ML-HSE gives rhombohedral Y₇RhBr₁₂ (R3̄) a predicted band gap of 0.45 eV.

ML-r2SCAN with hybrid band edges predicts that amorphous Si0.9Ta0.1O1.25N0.53 on GaN (remark: a learned potential made the glass; this method failed a lab check) has a ΔEc (barrier for electrons) of 2.68 eV.

ML-r2SCAN+rVV10 predicts that amorphous Zr92Y8 oxynitride with 58% N (remark: a learned potential made the glass) has an energy of formation ΔEf of -2.48 eV atom⁻¹.

ML-r2SCAN with HSE06 band edges gives Sb substituting for N in trigonal GaNH₂ (P3m1) (remark: further charges may be stable) a donor level (+/0) above Ev of 1.27 eV.

ML-r2SCAN+rVV10 predicts that P63/mmc MoSe2(0001) on Pm-3m LaAlO3(110) (remark: this method failed a lab check) has a work per unit area to separate the interface into two free surfaces of 0.39 J/m2.

ML-PBEsol+U predicts that cubic In₂N₂O₇ (Fd3̄m) has a total (electronic + ionic) dielectric constant of 17.4.

ML-r²SCAN gives H-doped Cu at 500 K a free energy change per solute atom on segregation from the bulk to grain boundaries of -0.22 eV.

ML-HSE06 + SOC predicts that an In₀.₄₃₇₅Ga₀.₅₆₂₅As₀.₇₅Sb₀.₂₅/In₀.₂₅Al₀.₇₅P₀.₅Sb₀.₅ heterostructure, pseudomorphic on InP(110) (remark: this method failed a lab check) has a band offset VBM(In₀.₄₃₇₅Ga₀.₅₆₂₅As₀.₇₅Sb₀.₂₅) − VBM(In₀.₂₅Al₀.₇₅P₀.₅Sb₀.₅) of 0.37 eV.

ML-r2SCAN+rVV10 gives the Ir(001)/YAlO₃(001) interface (remark: this method failed a lab check) a reversible work per unit area to separate the interface into two free surfaces of 1.99 J/m2.

ML-r²SCAN predicts that monoclinic Na₅SiAs₃ (P2₁/c) has a ΔHf of -0.57 eV atom⁻¹.

ML-r2SCAN with HSE06 band edges gives HfGa3 on CdS(10-10) (remark: this method failed a lab check) a ΦBn of 0.05 eV.

ML-r2SCAN+rVV10 with HSE06 band edges gives Mn substituting for Mo in rhombohedral MoSe₂ (R3m) (remark: further charges may be stable) a donor level (+/0) above Ev of 0.23 eV.

ML-r2SCAN+rVV10 predicts that GaSb(110) covered by LaOF(101), lattice match 2 (remark: this method failed a lab check) has a work per unit area to separate the interface into two free surfaces of 0.66 J/m2.

ML-HSE gives Ca substituting for O in orthorhombic GdScO₃ (Ibca) (remark: further charges may be stable) an acceptor level (0/-) above Ev of 4.61 eV.

ML-r²SCAN predicts that orthorhombic NaBeVO₄ (Pna2₁) has an effective mass of holes of 5.1 m₀.

ML-HSE predicts that orthorhombic MnCuTi₄O₁₀ (Amm2) has a predicted band gap of 1.88 eV.

ML-r²SCAN gives the (001) surface of CaCu2As2 (I4/mmm) a work function Φ of 2.74 eV.

ML-r2SCAN+rVV10 predicts that C4H10AlBrN2O (P-1) has a CBM effective mass of 2.73 m₀.

ML-r2SCAN+rVV10 with HSE06 band edges gives an interstitial H atom in tetragonal MgHgCd₂S₄ (I4̄2m) (under the most favorable growth conditions for the defect) (remark: further charges may be stable) a midgap formation energy of 0.99 eV.

ML-r2SCAN+rVV10 gives monoclinic KAuCl₄ (C2/c) an effective mass of holes of 4.2 m₀.

ML-GGA-PBEsol predicts that rhombohedral Cr₂P₂Ir (R32) has a ΔHf of -0.47 eV atom⁻¹.

ML-HSE gives monoclinic PbGe₃S₄ (Pm) a predicted band gap of 1.51 eV.

ML-GGA-PBEsol gives tetragonal Ti₂V₂ZnNi₅H (P4̄m2) a K0 of 197 GPa.

ML-r²SCAN gives hexagonal AgLaO₂ (P6₃/mmc) a total (electronic + ionic) dielectric constant of 11.8.